1. NiBr2 in bilayer form: ML-r²SCAN+rVV10 (remark: this method failed a lab check) ideal work of separation 0.220 J m-2
2. amorphous Nb53Hf47 oxide: ML-r²SCAN+rVV10 (remark: a learned potential made the glass) Young's modulus E 99 GPa
3. tetragonal Ba2Ca4Bi3F2 (I4/mmm, tetragonal): ML-r²SCAN+rVV10 free-carrier plasma frequency 1.64 eV
4. trigonal MoGa2Te4 (P3m1, trigonal): ML-r²SCAN+rVV10 ΔE_f -0.31 eV/atom
5. orthorhombic La3AlO6 (Cmc21, orthorhombic), substitutional Si on the Al site (Si_Al): ML-r²SCAN with HSE06 band edges (remark: further charges may be stable) trap level E_t − E_v (0/-1) 5.23 eV
6. hexagonal germanium (P63/mmc, hexagonal), Si in dilute solid solution: ML-DFT (r2SCAN) heat of solution ΔH_sol from the pure element 0.30 eV
7. BAs (110) [F-43m]/SrAl4O7 (001) [C2/c]: ML-r²SCAN+rVV10 with HSE06 band edges barrier height for holes going from BAs to SrAl4O7 3.41 eV
8. β-AlIn0.5Ga0.5O3/β-AlGaO3 on β-In0.25Ga1.75O3(010): an ML model of a dielectric-dependent hybrid + spin-orbit coupling (remark: this method failed a lab check) barrier height for electrons going from β-AlIn0.5Ga0.5O3 to β-AlGaO3 0.91 eV
9. rhombohedral RbNdS2 (R-3m, rhombohedral): ML-r²SCAN+rVV10 G 27.0 GPa
10. trigonal YInAs2 (P3m1, trigonal): ML-r²SCAN and r²SCAN+rVV10 static k value 19.5
11. monoclinic SrV2Se4 (Pm, monoclinic), (210)-oriented surface, from the bulk band edges: ML-r²SCAN+rVV10 ionization potential (IP) 4.66 eV
12. monoclinic Cs3Re2Bi7O15 (Cc, monoclinic), (010)-oriented surface: ML-DFT (r2SCAN) surface energy γ 0.28 J m-2